Al0.3125Ga0.6875N/In0.375Al0.625N on GaN(0001) / ML-HSE06 + SOC (remark: this method failed a lab check) / VBO (first layer relative to the second layer): -0.28 eV
In0.5Ga0.5As0.9375Sb0.0625/In0.6875Al0.125Ga0.1875P on GaSb(001) / ML-HSE06 + SOC (remark: this method failed a lab check) / VBO (first layer relative to the second layer): 0.37 eV
MgS₀.₈₁₂₅Se₀.₁₈₇₅–Al₀.₆₂₅Ga₀.₃₇₅As₀.₆₈₇₅P₀.₃₁₂₅ heterointerface on a (001) AlP₀.₆₈₇₅Sb₀.₃₁₂₅ substrate / ML-HSE06 + SOC (remark: this method failed a lab check) / VBO (first layer relative to the second layer): -1.98 eV
In₀.₁₂₅Ga₀.₈₇₅As₀.₁₂₅Sb₀.₈₇₅–In₀.₀₆₂₅Al₀.₅₆₂₅Ga₀.₃₇₅Sb heterointerface on a (001) AlAs₀.₆₂₅Sb₀.₃₇₅ substrate / ML-HSE06 + SOC (remark: this method failed a lab check) / VBO (first layer relative to the second layer): 0.17 eV
GaAs–MgSe₀.₃₇₅Te₀.₆₂₅ heterointerface on a (001) In₀.₂₅Al₀.₇₅As substrate / ML-HSE06 + SOC (remark: this method failed a lab check) / VBO (first layer relative to the second layer): 0.66 eV
In0.0625Al0.125Ga0.8125As/In0.25Al0.75As0.5P0.5 on In0.25Ga0.75As(001) / ML-HSE06 + SOC (remark: this method failed a lab check) / VBO (first layer relative to the second layer): 0.53 eV
In0.1875Al0.8125N/In0.0625Al0.8125Ga0.125N on GaN(0001) / ML-HSE06 + SOC (remark: this method failed a lab check) / VBO (first layer relative to the second layer): 0.14 eV
Hg₀.₆₂₅Zn₀.₃₇₅S–AlAs₀.₄₃₇₅Sb₀.₅₆₂₅ heterointerface on a (110) InP substrate / ML-HSE06 + SOC (remark: this method failed a lab check) / VBO (first layer relative to the second layer): -0.92 eV